# Properties predicted by machine learning for real and hypothetical materials

With ML-HSE06, we obtain for BaCdGaF<sub>7</sub> (space group No. 186) an estimated band gap of 6.94 eV.
Calculations on TiVMn<sub>2</sub> (space group No. 123) with ML-HSE06 yield an estimated band gap of 0.00 eV.
With ML-HSE06, we obtain for Ba<sub>6</sub>TbHo<sub>2</sub>Ta<sub>2</sub>AsO<sub>18</sub> (space group No. 14) (remark: 4f levels left out) an estimated band gap of 4.98 eV.
Calculations on Mg2PtO4 (space group P4322) with ML-HSE06 yield an estimated band gap of 3.92 eV.
With ML-HSE06, we obtain for Be<sub>3</sub>(SeO<sub>3</sub>)<sub>2</sub>Cl<sub>2</sub> (space group No. 12) an estimated band gap of 5.41 eV.
Calculations on Bi<sub>2</sub>InOsO<sub>7</sub> (space group No. 38) with ML-HSE06 yield an estimated band gap of 1.57 eV.
With ML-HSE06, we obtain for Pb<sub>5</sub>Hf<sub>3</sub>Ti<sub>2</sub>O<sub>15</sub> (space group No. 1) an estimated band gap of 3.74 eV.
With ML-HSE06, we obtain for Nd<sub>2</sub>Te<sub>3</sub>O<sub>12</sub> (space group No. 15) (remark: 4f levels left out) an estimated band gap of 3.80 eV.
Calculations on Li<sub>3</sub>Ca<sub>7</sub>Pt<sub>3</sub>Rh<sub>2</sub>O<sub>20</sub> (space group No. 99) with ML-HSE06 yield an estimated band gap of 0.09 eV.
With ML-HSE06, we obtain for MgBe3C2 (space group P-3m1) an estimated band gap of 1.79 eV.
With ML-HSE06, we obtain for Cs<sub>2</sub>PdH<sub>6</sub> (space group No. 6) an estimated band gap of 4.33 eV.
With ML-HSE06, we obtain for KTP-type RbSc(AsO<sub>4</sub>)F an estimated band gap of 6.38 eV.
Calculations on Rb2TlPaF8 (space group I-4m2) with ML-HSE06 yield an estimated band gap of 5.00 eV.
Calculations on Ga<sub>36</sub>ReTe<sub>18</sub>Se<sub>17</sub> (space group No. 156) with ML-HSE06 yield an estimated band gap of 1.10 eV.
With ML-HSE06, we obtain for Li<sub>5</sub>MnCl<sub>8</sub> (space group No. 65) an estimated band gap of 2.20 eV.
With ML-HSE06, we obtain for Al<sub>28</sub>H<sub>40</sub>Ag<sub>2</sub>S<sub>8</sub>Ni (space group No. 2) an estimated band gap of 1.72 eV.
With ML-HSE06, we obtain for MoSeO<sub>4</sub> (space group No. 31) an estimated band gap of 1.83 eV.
With ML-HSE06, we obtain for Hf3Mo4Se14 (space group C2/m) an estimated band gap of 0.74 eV.
With ML-HSE06, we obtain for BaPoO<sub>3</sub> (space group No. 148) an estimated band gap of 3.24 eV.
With ML-HSE06, we obtain for MnP<sub>2</sub>O<sub>6</sub> (manganese(II) metaphosphate) (space group No. 53) an estimated band gap of 5.63 eV.
With ML-HSE06, we obtain for K2Zn4SnAs (space group P-1) an estimated band gap of 0.00 eV.
Calculations on Ba<sub>24</sub>Mg<sub>7</sub>CuS<sub>32</sub> (space group No. 215) with ML-HSE06 yield an estimated band gap of 1.14 eV.
With ML-DD-r2SCANH with spin-orbit coupling, we obtain for K2ThCl8 (space group C2/m) an estimated band gap of 6.39 eV.
With ML-HSE06, we obtain for In<sub>4</sub>BiPH<sub>6</sub>Br<sub>6</sub> (space group No. 141) an estimated band gap of 2.12 eV.